These calculated values have been blurred a little, so none is exact

{"formula": "ZrO2", "sg": "P21/c", "case": "C migration by the vacancy mechanism, monoclinic, on O's site, paired with a vacancy of O, charge 0", "xc": "approximate DFT-r2SCAN", "energy barrier for migration along [0 1 0] [eV]": 2.08}
{"formula": "ZnS", "sg": "F-43m", "case": "Zr migration by the interstitial mechanism, zinc-blende, charge +2", "xc": "approximate DFT-r2SCAN", "energy barrier for three-dimensional migration [eV]": 0.69}